formula & space group & method & formation enthalpy [eV/atom] \\
\hline
Y2Ir3ZnGa4 & P-4m2, #115 & ML-r2SCAN meta-GGA & -0.71 \\
Ca7Hg7Br4F24 & P-6, #174 & ML-r2SCAN meta-GGA & -2.82 \\
La3Zn2Se7 & P3, #143 & ML-r²SCAN+rVV10 & -1.71 \\
LaTiOsO6 & P312, #149 & ML-r2SCAN meta-GGA & -2.66 \\
Ba2CeS4 & Pbam, #55 & ML-r²SCAN+rVV10 & -2.30 \\
BaPa2Cu2O8 & C2/m, #12 & ML-r²SCAN+U & -2.85 \\
Sr12Nd3Te4N10 & Pmmn, #59 & ML-r2SCAN meta-GGA & -1.20 \\
Mg2Cd2TeSe3 & C2 & ML-r2SCAN meta-GGA & -1.03 \\